Calculated results with some random noise added

An aluminum–fluorine defect pair (Al_Hf–F_O) in monoclinic hafnium(IV) oxide (P21/c, No. 14) was studied in approximate HSE06 hybrid DFT, where its association energy (EF at midgap, positive means attraction) equals 0.64 eV.